Approximate values from a learned model for real and hypothetical materials

ML-r²SCAN predicts that ZnAgPO<sub>4</sub> (P2<sub>1</sub>/c) has a birefringence of 0.030.
ML-HSE predicts that VSn<sub>2</sub>MnO<sub>8</sub> (Cmmm) has a birefringence of 0.356.